Surrogate-model predictions

Within estimated r2SCAN+rVV10, cubic GaN(110) covered by hexagonal NbSi2(10-11) (remark: this method failed a lab check: work of separation) is found to have an interface separation energy of 2.52 J m-2.

hexagonal MoSe2(0001) covered by trigonal SrMg2As2(0001) was studied in estimated r2SCAN+rVV10, where its interface separation energy equals 0.44 J m-2.

hexagonal Pt2Ge(10-10) covered by cubic V3Sn(100) was studied in estimated r2SCAN+rVV10, where its interface separation energy equals 4.08 J m-2.

Within estimated r2SCAN+rVV10, tetragonal Sr2TiO4(110) covered by fcc Pt(110) (remark: this method failed a lab check: work of separation) is found to have an interface separation energy of 1.47 J m-2.

Ag(001) on NiSi2(110) (fluorite structure) was studied in estimated r2SCAN+rVV10 (remark: this method has passed no lab check, and failed one on pairs that react), where its work of interfacial separation per unit area equals 2.05 J m-2.

Within estimated r2SCAN+rVV10, Cu(111) on BN(110) (zinc blende structure) (remark: this method failed its lab check) is found to have a work of interfacial separation per unit area of 1.25 J m-2.

hexagonal YCu5(10-10) covered by hexagonal Zr(10-10) was studied in estimated r2SCAN+rVV10, where its interface separation energy equals 3.57 J m-2.

Within estimated r2SCAN+rVV10, cubic TaC(100) covered by β′-TaRu(111) is found to have an interface separation energy of 3.32 J m-2.

Within estimated r2SCAN+rVV10, chalcopyrite MgGeP2(101) covered by cubic TiN(100) (remark: this method failed a lab check: work of separation) is found to have an interface separation energy of 0.92 J m-2.

tetragonal FeF2(101) covered by tetragonal HfH2(101) was studied in estimated r2SCAN+rVV10 (remark: this method failed a lab check: work of separation), where its interface separation energy equals 1.74 J m-2.

Pb(001) on TiO2(101) (rutile structure) was studied in estimated r2SCAN+rVV10 (remark: this method failed a lab check: a work of adhesion's change between two substrates), where its work of interfacial separation per unit area equals 0.47 J m-2.

Fm-3m GeTe(110) on F-43m InAs(100) was studied in estimated r2SCAN+rVV10, where its interface separation energy equals 0.52 J m-2.

Pnma MoO3(100) on R-3m NaErS2(10-11) was studied in estimated r2SCAN+rVV10, where its interface separation energy equals 0.59 J m-2.

Within estimated r2SCAN+rVV10, α-Ti3SiC2(0001) covered by cubic La(111) is found to have an interface separation energy of 3.12 J m-2.

Within estimated r2SCAN+rVV10, hexagonal Hf3Al3C5(0001) covered by β′-NbRu(110) is found to have an interface separation energy of 3.64 J m-2.

Within estimated r2SCAN+rVV10, tetragonal Ni2B(211) covered by cubic Fe(100) is found to have an interface separation energy of 4.09 J m-2.

Within estimated r2SCAN+rVV10, bcc Na(110) covered by cubic TmMg(100) is found to have an interface separation energy of 0.93 J m-2.

cubic Na2S(111) covered by rhombohedral RbSmS2(0001) was studied in estimated r2SCAN+rVV10, where its interface separation energy equals 0.48 J m-2.

Within estimated r2SCAN+rVV10, tetragonal MoSi2(001) covered by tetragonal Mo5Si3(100) is found to have an interface separation energy of 4.02 J m-2.

hexagonal Ti2GaC(0001) covered by tetragonal WSi2(001) was studied in estimated r2SCAN+rVV10, where its interface separation energy equals 4.84 J m-2.

Fm-3m Al(100) on Immm Rb2PtS2(011) was studied in estimated r2SCAN+rVV10 (remark: this method failed a lab check: work of separation), where its interface separation energy equals 0.38 J m-2.

Fm-3m Ir(100) on P63/mmc PtSb(10-11) was studied in estimated r2SCAN+rVV10, where its interface separation energy equals 3.26 J m-2.

cubic Sc3InN(111) covered by β-Ta2N(10-10) was studied in estimated r2SCAN+rVV10, where its interface separation energy equals 3.6 J m-2.

monoclinic CuAl(11-2) covered by β-Mo2N(001) was studied in estimated r2SCAN+rVV10, where its interface separation energy equals 2.75 J m-2.